The following values are all machine-learning estimates of the named functional's results, rather than calculations or measurements. Some random noise has been added.

For a system consisting of Sr at a site normally held by Si and substitutional Be on the Si site in adjacent positions in the Si (Fd-3m) lattice, the surrogate HSE06 defect-pair binding energy (all species neutral, positive for attraction) is 1.9 eV.
We consider Cr substituting for Ge paired with one B atom in an interstitial position at nearest-neighbour distance in SiGe, ordered as zinc blende (the real alloy is random) (remark: all defects neutral), for which the surrogate HSE06 defect-defect binding energy is 2.76 eV.
We consider the first-neighbour pair formed by a single Au atom replacing Si and Ag occupying one Si site in Si (Fd-3m), for which the surrogate HSE06 binding energy (separated minus paired, all defects neutral) is about 0.7 eV.
Here the association energy (energy released on pairing, with all species neutral) for the Fe_i defect paired with Y on a host lattice site at nearest-neighbour distance in Ge is given by surrogate HSE06 as 1.7 eV.
Using surrogate HSE06, we find that the total neutral-cluster binding energy for a cluster of three In and one N substituted next to a vacancy in Ge (Fd-3m) is 4.3 eV.
The surrogate HSE06 value of the total association energy (energy released when the vacancy and all dopants come together, all species neutral) for a vacant site bordered by two Mg and two N in substitutional positions in silicon is 6.7 eV.
